ML-r2SCAN meta-GGA predicts that the amorphous ZrO2–Bi3Cu interface, with 4.5 O/nm² at the interface (remark: a learned potential made the glass) has a unrelaxed work of separation of 2.09 J/m². ML-r2SCAN meta-GGA predicts that the amorphous Al2O3–CdOs interface (remark: a learned potential made the glass) has a unrelaxed work of separation of 0.63 J/m². ML-r2SCAN meta-GGA predicts that the amorphous ZrO2–Pt3Cu interface (remark: a learned potential made the glass) has a unrelaxed work of separation of 1.61 J/m². ML-r2SCAN meta-GGA gives the amorphous SiO2–NbCu interface (remark: a learned potential made the glass) a unrelaxed work of separation of 0.90 J/m². ML-r2SCAN meta-GGA gives the amorphous HfO2–W3Al interface (remark: a learned potential made the glass) a unrelaxed work of separation of 2.55 J/m². ML-r2SCAN meta-GGA predicts that crystalline MoTaC2 on amorphous Al2O3 (remark: a learned potential made the glass) has a unrelaxed work of separation of 1.16 J/m². ML-r2SCAN meta-GGA gives the amorphous SiO2–Pt3Mo interface (remark: a learned potential made the glass) a unrelaxed work of separation of 0.62 J/m². ML-r2SCAN meta-GGA predicts that LuSn on amorphous ZrO2 (remark: a learned potential made the glass) has a unrelaxed work of separation of 2.95 J/m². ML-r2SCAN meta-GGA predicts that the amorphous HfSiO4–largely disordered Sr interface (remark: a learned potential made the glass) has a unrelaxed work of separation of 2.89 J/m². ML-r2SCAN meta-GGA gives GaOs on amorphous Al2O3 (remark: a learned potential made the glass) a unrelaxed work of separation of 0.82 J/m². ML-r2SCAN meta-GGA predicts that the amorphous SiO2–AlNi interface (remark: a learned potential made the glass) has a unrelaxed work of separation of 0.60 J/m². ML-r2SCAN meta-GGA gives the amorphous ZrO2–crystalline MoY interface (remark: a learned potential made the glass) a unrelaxed work of separation of 4.35 J/m². ML-r2SCAN meta-GGA predicts that largely disordered Zn3Nb on amorphous HfSiO4 (remark: a learned potential made the glass) has a unrelaxed work of separation of 1.40 J/m². ML-r2SCAN meta-GGA gives the amorphous HfO2–crystalline Mo3VC4 interface, with 7 O/nm² at the interface (remark: a learned potential made the glass) a unrelaxed work of separation of 2.72 J/m². ML-r2SCAN meta-GGA predicts that the amorphous SiO2–Ni3In interface (remark: a learned potential made the glass) has a unrelaxed work of separation of 0.21 J/m². ML-r2SCAN meta-GGA gives the amorphous ZrO2–Hf3W interface (remark: a learned potential made the glass) a unrelaxed work of separation of 4.31 J/m². ML-r2SCAN meta-GGA gives Ir3V on amorphous SiO2 (remark: a learned potential made the glass) a unrelaxed work of separation of 0.89 J/m². ML-r2SCAN meta-GGA gives the amorphous Al2O3–Au3Re interface (remark: a learned potential made the glass) a unrelaxed work of separation of 0.59 J/m². ML-r2SCAN meta-GGA gives the amorphous ZrO2–crystalline Ti3TaC4 interface, with 7 O/nm² at the interface (remark: a learned potential made the glass) a unrelaxed work of separation of 3.17 J/m². ML-r2SCAN meta-GGA gives the amorphous HfO2–Nb3Zr interface (remark: a learned potential made the glass) a unrelaxed work of separation of 3.23 J/m². ML-r2SCAN meta-GGA predicts that the amorphous ZrO2–FeZn interface (remark: a learned potential made the glass) has a unrelaxed work of separation of 0.98 J/m². ML-r2SCAN meta-GGA predicts that the amorphous ZrO2–crystalline Hf3ZrN4 interface, with 2 O/nm² at the interface (remark: a learned potential made the glass) has a unrelaxed work of separation of 4.70 J/m². ML-r2SCAN meta-GGA gives the amorphous HfO2–Ga3Au interface (remark: a learned potential made the glass) a unrelaxed work of separation of 0.90 J/m². ML-r2SCAN meta-GGA predicts that NiAg on amorphous HfO2 (remark: a learned potential made the glass) has a unrelaxed work of separation of 0.72 J/m². ML-r2SCAN meta-GGA predicts that the amorphous SiO2–Hf3Pb interface (remark: a learned potential made the glass) has a unrelaxed work of separation of 0.96 J/m². ML-r2SCAN meta-GGA predicts that the amorphous ZrO2–Co3Al interface, with 4.5 O/nm² at the interface (remark: a learned potential made the glass) has a unrelaxed work of separation of 3.24 J/m². ML-r2SCAN meta-GGA gives the amorphous ZrO2–crystalline Y interface, with 2 O/nm² at the interface (remark: a learned potential made the glass) a unrelaxed work of separation of 5.12 J/m². ML-r2SCAN meta-GGA gives the amorphous SiO2–Hf3Pt interface (remark: a learned potential made the glass) a unrelaxed work of separation of 2.97 J/m². ML-r2SCAN meta-GGA gives the amorphous HfO2–Ba3La interface (remark: a learned potential made the glass) a unrelaxed work of separation of 2.63 J/m². ML-r2SCAN meta-GGA gives the amorphous HfSiO4–Co3Fe interface (remark: a learned potential made the glass) a unrelaxed work of separation of 1.26 J/m². ML-r2SCAN meta-GGA predicts that the amorphous HfO2–PbTi interface (remark: a learned potential made the glass) has a unrelaxed work of separation of 1.25 J/m². ML-r2SCAN meta-GGA predicts that the amorphous HfO2–largely disordered Ca3Sc interface (remark: a learned potential made the glass) has a unrelaxed work of separation of 3.51 J/m².